A machine-learned model estimated all of the following values to approximate the stated functional; they are not calculations or measurements. Some random noise has been added.

Question: For the Au_i defect trapped by a vacancy with three Sn on neighbouring lattice sites in germanium (remark: all defects neutral), what is the binding energy of the added interstitial in ML-HSE06? Answer: about 3.6 eV.
Modelling silicon containing the Cu_i defect attached to the N4V complex (remark: all defects neutral) with ML-HSE06, one finds that the interstitial-to-cluster binding energy is 0.8 eV.
If you need the binding energy (separated minus paired, all defects neutral) for P at a site normally held by N directly beside B at an interstitial site in wurtzite AlN, ML-HSE06 gives 1.1 eV.
Here the pair dissociation energy (energy needed to split the neutral pair into isolated neutral defects) for an extra Mn atom between lattice sites and an interstitial Zn atom side by side in zinc-blende CdTe is given by ML-HSE06 as 1.6 eV.
This section concerns Ge substituting for Si placed at the amorphous Ga0.9Al0.1O1.5-on-Si(001) interface (remark: an idealized interface; a learned potential made the glass), whose dopant segregation energy (positive if the dopant prefers the semiconductor interior to every interface site) in ML-r2SCAN is 0.1 eV.
Based on ML-r2SCAN, the interfacial work of separation for Cr(110) on NbO(110) (niobium monoxide structure) with P at an areal density of 5.3 nm^-2 between them (remark: not checked against measurements) is estimated at 2.6 J/m2.
Applied to Bi at a site normally held by Ge sitting between the NiAs2 (relaxed from COD 9012572) film and the Ge(001) surface (remark: an idealized interface), ML-r2SCAN gives the best-site segregation energy as -1.4 eV.
According to ML-r2SCAN, the bulk-to-interface segregation energy for the Bi_Ge substitutional defect at an interface site in the PtGe2 (CaCl2 type)/Ge(111) stack (remark: an idealized interface) equals about -1.4 eV.
ML-HSE06 puts the defect-pair binding energy for the Br-on-O substitution with one La atom in place of a host Ge atom as its nearest neighbour in GeO2 (P42/mnm) (remark: all defects neutral) at 3.38 eV.
For the Sb/Si(110) heterointerface hosting Zn substituting for Si (remark: an idealized interface), the ML-r2SCAN interface segregation energy (lowest-energy interface site minus semiconductor bulk site) is about -0.77 eV.
The ML-HSE06 defect-defect binding energy for Si2N2O (Cmc21) with a single Cl interstitial sitting right next to the vanadium-on-Si substitution (remark: all defects neutral) is about 5.2 eV.
